GeMo2O8 (C2/c), temperature: 300 | ML-r2SCAN+rVV10 | average LTC at 300 K excluding isotope scattering, from r2SCAN Boltzmann transport calculations 6.0 W/m·K
potassium trifluoronickelate (R-3m) | ML-r2SCAN+U (remark: without LO-TO splitting) | top zone-centre optical mode 495 cm-1
Sr2Li7MgCr2N7 (P-1) | ML-r2SCAN | average LTC at 300 K excluding isotope scattering, from r2SCAN Boltzmann transport calculations 3.7 W/m·K
MoP/BP (001) | ML-r2SCAN with HSE06 band edges (remark: this method failed a lab check) | n-SBH 1.17 eV
ScMnRuGe (F-43m) | ML-r2SCAN | plasma energy 3.45 eV
Al3Ga12B2PIr18 (P21/m), (21-1) surface | ML-r2SCAN | E_surf 1.61 J/m2
hexagonal Ti3Al (10-10) on cubic Si (111) | ML-r2SCAN+rVV10 (remark: this method failed a lab check) | ideal work of separation (W_sep) 3.51 J/m2
CoNbF6 (I4/m) | ML-r2SCAN+U | hole mass 16.1 m_e